Machine-learning estimates, not calculations

diamond cubic Si in Fd-3m, N at an interstitial site with an interstitial Na atom as its nearest neighbour / ML-estimated HSE06 (remark: shallow levels aren't counted) / +1/0 level, VBM-referenced: 0.26 eV
wurtzite AlN, Cl substituting for N as a nearest neighbour of Ti at a site normally held by Al / estimated HSE06 / complex binding energy for total charge +3: -1.12 eV
HfZrO4 in Pc, Sb-on-Hf substitution directly beside the Zr interstitial, an ordered alloy / ML-estimated HSE06 (remark: shallow levels aren't counted) / transition level above valence band (0/-1): 4.62 eV
monoclinic HfO2, Be_Hf-Fe_i pair / surrogate HSE06 (remark: shallow levels aren't counted) / ε(+1/0) measured down from the conduction band edge: 3.21 eV
4H-SiC, Si vacancy paired with a Fe_i interstitial / ML-estimated HSE06 / pair binding energy (v_Si(0) + Fe_i(+1) → v_Si–Fe_i(+1)): 3.16 eV
zinc-blende BAs, one Ag atom in place of a host B atom adjacent to substitutional Zn on the B site / surrogate HSE06 / binding energy of the 0 complex: 0.49 eV
wurtzite GaN, C at a site normally held by N in the first coordination shell of interstitial F / ML-predicted HSE06 / binding energy (attraction positive) for C_N(-1) + F_i(-1) → C_N–F_i(-2): -0.46 eV
C in Fd-3m, Be interstitial paired with interstitial H / ML-predicted HSE06 / pair binding energy for a Fermi level at the conduction band's bottom: 1.26 eV
α-Al2O3 in R-3c, substitutional B on the Al site adjacent to the La_Al substitutional defect / ML-estimated HSE06 (remark: shallow levels aren't counted) / depth of the 0/-2 level below the CBM: 0.95 eV
tetragonal SrTiO3, substitutional Zn on the Ti sublattice beside Ga in place of one Ti atom / ML-HSE06 / binding energy (positive if they attract) (Ga_Ti(-1) + Zn_Ti(0) → Ga_Ti–Zn_Ti(-1)): 0.23 eV
cassiterite (SnO2), nearest-neighbour pair of Be substituting for Sn and the Y-on-Sn substitution / ML-HSE06 / binding energy when E_F lies at mid-gap: 0.75 eV
cubic AlAs, nearest-neighbor pair of phosphorus substituting for aluminum and beryllium replacing an aluminum atom / ML-predicted HSE06 (remark: shallow levels aren't counted) / ε(0/-1) − E_V: 1.57 eV
m-ZrO2, barium in place of one zirconium atom paired with silicon on the zirconium site / surrogate HSE06 / binding energy (Fermi level at the host's own trapped hole's level): 0.96 eV
diamond-cubic Ge in Fd-3m, B on Ge's site next to interstitial Be / ML-HSE06 / reaction energy gain for B_Ge(-1) + Be_i(0) → B_Ge–Be_i(-1): 0.42 eV
SiO2 in P3221, Se_O–V_O pair in the +2 charge state, α-quartz / ML-estimated r2SCAN / activation energy for migration: 3.94 eV
wurtzite ZnO, F_O substitutional defect and interstitial Li on neighbouring sites / ML-estimated HSE06 / energy released by the reaction F_O(+1) + Li_i(+1) → F_O–Li_i(+2): -0.54 eV
CuAu-I ordered InGaAs2 in P-4m2, first-neighbour pair formed by substitutional W on the In site and one Na atom in place of a host In atom, an ordered alloy / ML-predicted HSE06 (remark: shallow levels aren't counted) / E_C − ε(+1/0): 0.26 eV
rock-salt MgO, complex of niobium substituting for magnesium and an yttrium atom occupying a magnesium site / estimated HSE06 / association energy for Nb_Mg(0) + Y_Mg(0) → Nb_Mg–Y_Mg(0): 0.68 eV
bulk 2H-MoS2, Na_i interstitial beside a Cl atom occupying a S site / surrogate HSE06 / energy lowering upon pairing, Cl_S(0) + Na_i(+1) → Cl_S–Na_i(+1): -0.04 eV
HfSiO4 in I41/amd, Sn_Si-Cu_i complex / estimated HSE06 / binding energy for E_F pinned at the conduction band's bottom: 0.2 eV
β-Ga2O3, nearest-neighbour pair of the Fe interstitial and interstitial F / ML-estimated HSE06 / pair binding energy at total charge 0: 0.7 eV
rhombohedral perovskite LaAlO3, W on the La sublattice adjacent to K on the La sublattice / ML-estimated HSE06 (remark: shallow levels aren't counted) / -3/-4 level, VBM-referenced: 5.31 eV
2H-WSe2 in P63/mmc, Br on Se's site next to interstitial Cl / estimated HSE06 (remark: shallow levels aren't counted) / depth of the +2/+1 level below the CBM: 0.82 eV
orthorhombic Si2N2O, W_Si-V_O pair / ML-estimated HSE06 / binding energy of the neutral pair: 1.51 eV
InGaZnO4 in P2/m, one F atom in an interstitial position paired with Be on the Zn sublattice at nearest-neighbour distance, an ordered alloy / estimated HSE06 (remark: shallow levels aren't counted) / +1/0 transition level relative to the CBM (downward): 2.38 eV
cubic InP in F-43m, nearest-neighbor pair of a Mn interstitial and a C atom occupying a P site / ML-estimated HSE06 / binding energy of the complex formed via C_P(-1) + Mn_i(+1) → C_P–Mn_i(0): 0.76 eV
ZrSiO4 in I41/amd, C migration by the vacancy mechanism, zircon-type, on O's site, paired with a vacancy of O, charge -2 / estimated HSE06 / migration barrier: 4 eV
hexagonal La2O3 in P-3m1, 1NN complex of substitutional C on the La site with substitutional N on the O site / estimated HSE06 / energy released by the reaction C_La(+1) + N_O(-1) → C_La–N_O(0): 1.16 eV
zinc-blende GaAs, nearest-neighbor pair of a Ga vacancy and Al in place of one Ga atom / estimated HSE06 / pair binding energy at total charge 0: 0.03 eV
β-Si3N4 in P63/m, Si at a N site beside Fe on the Si site / estimated HSE06 (remark: shallow levels aren't counted) / thermodynamic charge transition level (0/-1) from the valence band: 3.06 eV
Rh, F on Rh moving with a neighbouring V_Rh, fcc / ML-estimated r2SCAN / diffusion barrier: 1.04 eV